Estimates for ideal, clean interfaces

With ML-estimated r2SCAN+rVV10, we obtain for a film of rhombohedral B6As (01-12) on cubic KZnF3 (110) a separation work of 1.65 J/m². With ML-estimated r2SCAN+rVV10, we obtain for a film of tetragonal TiGa3 (112) on cubic PbS (100) (remark: this method failed a lab check: work of separation) a separation work of 1.01 J/m². With ML-estimated r2SCAN+rVV10, we obtain for Pm-3m TiRu(100) on Pm-3m ZrIr3(100) a separation work of 6.09 J/m². With ML-estimated r2SCAN+rVV10, we obtain for Pm-3m ScAl3(111) on P63/mmc Pm(0001) a separation work of 2.34 J/m². Calculations on a film of cubic ZrN (100) on CrB-type NiB (111) with ML-estimated r2SCAN+rVV10 yield a separation work of 2.55 J/m². Calculations on a film of CsCl-type ThTe (110) on rhombohedral KNdS2 (10-11) with ML-estimated r2SCAN+rVV10 (remark: this method failed a lab check: work of separation) yield a separation work of 0.74 J/m². With ML-estimated r2SCAN+rVV10, we obtain for a film of cubic Ir3Ge7 (100) on cubic SrS (100) (remark: this method failed a lab check: work of separation) a separation work of 0.9 J/m². Calculations on Fm-3m TaC(100) on P63mc ZnO(10-10) with ML-estimated r2SCAN+rVV10 (remark: this method failed a lab check: work of separation) yield a separation work of 1.6 J/m². Calculations on a film of rock-salt InTe (100) on delafossite PtCoO2 (11-20) with ML-estimated r2SCAN+rVV10 yield a separation work of 1.63 J/m². With ML-estimated r2SCAN+rVV10, we obtain for RuAl(110) on LiCl(110) (rock salt structure) (remark: this method failed a lab check: a work of adhesion's change between two substrates) an ideal work of separation (W_sep) of 0.62 J/m². Calculations on a film of hexagonal NbB2 (0001) on monoclinic YTaO4 (001) with ML-estimated r2SCAN+rVV10 (remark: this method failed a lab check: work of separation) yield a separation work of 2.36 J/m². Calculations on a film of hexagonal Sm (0001) on hexagonal Ti5Si3 (0001) with ML-estimated r2SCAN+rVV10 yield a separation work of 2.86 J/m². Calculations on a film of rhombohedral Ni3C (10-14) on tetragonal Sr4P2O (001) with ML-estimated r2SCAN+rVV10 (remark: this method failed a lab check: work of separation) yield a separation work of 2.3 J/m². With ML-estimated r2SCAN+rVV10, we obtain for a film of hexagonal Be (10-11) on cubic SrMg (110) a separation work of 1.89 J/m². With ML-estimated r2SCAN+rVV10, we obtain for a film of hexagonal Co (10-10) on monoclinic Pt3Si (110) a separation work of 3.89 J/m². Calculations on I-42d ZnSiAs2(110) on Pm-3m Na3OCl(110) with ML-estimated r2SCAN+rVV10 yield a separation work of 0.65 J/m². With ML-estimated r2SCAN+rVV10, we obtain for a film of tetragonal WSi2 (001) on 1T'-MoTe2 (001) a separation work of 0.85 J/m². With ML-estimated r2SCAN+rVV10, we obtain for a film of L21 Co2FeAl (110) on trigonal BeF2 (01-11) (remark: this method failed a lab check: work of separation) a separation work of 0.7 J/m². Calculations on a film of trigonal Sm2O2S (0001) on rhombohedral Ca2PI (0001) with ML-estimated r2SCAN+rVV10 yield a separation work of 0.16 J/m². With ML-estimated r2SCAN+rVV10, we obtain for a film of cubic HfRu (110) on tetragonal NbP (103) a separation work of 3.7 J/m². Calculations on I41/amd YPO4(100) on I41/amd LuVO4(100) with ML-estimated r2SCAN+rVV10 yield a separation work of 1.88 J/m². Calculations on a film of orthorhombic BaPd (111) on monoclinic CuAl (10-1) with ML-estimated r2SCAN+rVV10 yield a separation work of 2.19 J/m². Calculations on the WO3 (010) (monoclinic tungsten trioxide structure)/Li (110) interface with ML-estimated r2SCAN+rVV10 (remark: this method failed a lab check: a work of adhesion's change between two substrates) yield an ideal work of separation (W_sep) of 2.69 J/m². With ML-estimated r2SCAN+rVV10, we obtain for the Li2CO3 (001) (zabuyelite structure)/Fe (110) interface (remark: this method failed a lab check: a work of adhesion's change between two substrates) an ideal work of separation (W_sep) of 0.56 J/m². Calculations on a film of cubic InAs (111)A on hexagonal MoSe2 (0001) with ML-estimated r2SCAN+rVV10 yield a separation work of 0.3 J/m². Calculations on a film of cubic LaPt2 (111) on rhombohedral Sb2Te3 (0001) with ML-estimated r2SCAN+rVV10 (remark: this method failed a lab check: work of separation) yield a separation work of 1.55 J/m². With ML-estimated r2SCAN+rVV10, we obtain for a film of hexagonal La (0001) on trigonal BaMg2P2 (0001) (remark: this method failed a lab check: work of separation) a separation work of 1.41 J/m². Calculations on a film of cubic Li2Se (110) on rhombohedral LaAlO3 (11-20) with ML-estimated r2SCAN+rVV10 yield a separation work of 1.17 J/m². Calculations on a film of hexagonal Cd (10-11) on hexagonal TaB2 (10-12) with ML-estimated r2SCAN+rVV10 yield a separation work of 2.58 J/m². With ML-estimated r2SCAN+rVV10, we obtain for a film of bcc W (100) on fcc Pt (111) a separation work of 5.85 J/m². With ML-estimated r2SCAN+rVV10, we obtain for the Sn-terminated CaSnO3 (010) (orthorhombic perovskite structure)/V (110) interface (remark: this method failed a lab check: a work of adhesion's change between two substrates) an ideal work of separation (W_sep) of 4.72 J/m². With ML-estimated r2SCAN+rVV10, we obtain for a film of tetragonal ZrH2 (101) on cubic VH2 (111) a separation work of 2.17 J/m².